compound, space group, case, theory, result
LaAgGeS4, "I-4, no. 82", at 300 K, ML-r²SCAN+rVV10, monoisotopic lattice thermal conductivity 0.86 W m⁻¹ K⁻¹
(100) Cu3Dy3Sb4 surface, "I-43d, no. 220", -, ML-r²SCAN, surface energy 1.12 J m⁻²